Mg4Te3S (space group Pmm2), Zn on S's site
functional: ML-r²SCAN+rVV10, against HSE06's band edges
depth ΔE of the deepest defect level from the closer of Ec and Ev: 1.2 eV

cubic In12SnO20 (space group #197), Sb at the Sn position
functional: ML-r²SCAN, against HSE06's band edges
depth ΔE of the deepest defect level from the closer of Ec and Ev: 0.24 eV